Output of a DFT surrogate for known or invented materials

We ran ML-r2SCAN+rVV10 shifted to the HSE06 gap on BaHBr (P4/nmm) and found that its direct absorption onset at α = 1 μm⁻¹ is 4.88 eV.
When LiZnCl3 (Cmc21, #36) is calculated with ML-r2SCAN+rVV10 shifted to the HSE06 gap, the direct absorption onset at α = 1 μm⁻¹ is 6.02 eV.
We ran ML-r2SCAN+U+rVV10 shifted to the HSE06 gap on cobalt(II) iodide (CoI2) (P-3m1, #164) and found that its direct absorption onset at α = 1 μm⁻¹ is 2.97 eV.
When LiAuHF6 (Cm, #8) is calculated with ML-r2SCAN shifted to the HSE06 gap, the direct absorption onset at α = 1 μm⁻¹ is 2.86 eV.
We ran ML-r2SCAN shifted to the HSE06 gap on BeMoTe3O12 (P2, #3) and found that its direct absorption onset at α = 1 μm⁻¹ is 2.80 eV.
We ran ML-r2SCAN+rVV10 shifted to the HSE06 gap on Cs3Ba3Na3Se2Br14 (C2/c) and found that its direct absorption onset at α = 1 μm⁻¹ is 3.01 eV.
When HgMnCl2 (R-3m, #166) is calculated with ML-r2SCAN+rVV10 shifted to the HSE06 gap, the direct absorption onset at α = 1 μm⁻¹ is 2.76 eV.
We ran ML-r2SCAN shifted to the HSE06 gap on BaLaBS4 (P21/m) and found that its direct absorption onset at α = 1 μm⁻¹ is 3.56 eV.
We ran ML-r2SCAN+rVV10 shifted to the HSE06 gap on CsLiTlSb (R3m, #160) and found that its direct absorption onset at α = 1 μm⁻¹ is 1.34 eV.
When La2MgO5 (P21/c) is calculated with ML-r2SCAN shifted to the HSE06 gap, the direct absorption onset at α = 1 μm⁻¹ is 5.38 eV.
We ran ML-r2SCAN shifted to the HSE06 gap on NaDyO2 (Pnma, #62) and found that its direct absorption onset at α = 1 μm⁻¹ is 5.68 eV.
When C10H20MoBr2O2 (P3121) is calculated with ML-r2SCAN+rVV10 shifted to the HSE06 gap, the direct absorption onset at α = 1 μm⁻¹ is 2.52 eV.
We ran ML-r2SCAN shifted to the HSE06 gap on LiNpF5 (C2/c) and found that its direct absorption onset at α = 1 μm⁻¹ is 4.72 eV.
When NiY2O4 (Fd-3m) is calculated with ML-r2SCAN shifted to the HSE06 gap, the direct absorption onset at α = 1 μm⁻¹ is 4.44 eV.
We ran ML-r2SCAN+U shifted to the HSE06 gap on CaIn2Si2O8 (P21/c, #14) and found that its direct absorption onset at α = 1 μm⁻¹ is 5.14 eV.
We ran ML-r2SCAN+U+rVV10 shifted to the HSE06 gap on TlCoScBr6 (C2, #5) and found that its direct absorption onset at α = 1 μm⁻¹ is 3.55 eV.
We ran ML-r2SCAN shifted to the HSE06 gap on SrRb2ScF8 (P-1, #2) and found that its direct absorption onset at α = 1 μm⁻¹ is 3.13 eV.
We ran ML-r2SCAN+rVV10 shifted to the HSE06 gap on TlTcH2Br8 (C2/m, #12) and found that its direct absorption onset at α = 1 μm⁻¹ is 0.89 eV.
When MgAlCrSe4 (Imma, #74) is calculated with ML-r2SCAN shifted to the HSE06 gap, the direct absorption onset at α = 1 μm⁻¹ is 2.26 eV.
We ran ML-r2SCAN+rVV10 shifted to the HSE06 gap on Li3ICl2 (Imm2, #44) and found that its direct absorption onset at α = 1 μm⁻¹ is 5.71 eV.
We ran ML-r2SCAN shifted to the HSE06 gap on Fr3PbZn2F9 (C2/c, #15) and found that its direct absorption onset at α = 1 μm⁻¹ is 6.14 eV.
When scandium molybdate (Sc2Mo3O12) (Ia-3d, #230) is calculated with ML-r2SCAN shifted to the HSE06 gap, the direct absorption onset at α = 1 μm⁻¹ is 5.18 eV.
When YAgTe2O8 (P-1, #2) is calculated with ML-r2SCAN shifted to the HSE06 gap, the direct absorption onset at α = 1 μm⁻¹ is 2.41 eV.
When RbSnSbTe3 (P21/m) is calculated with ML-r2SCAN+rVV10 shifted to the HSE06 gap, the direct absorption onset at α = 1 μm⁻¹ is 1.25 eV.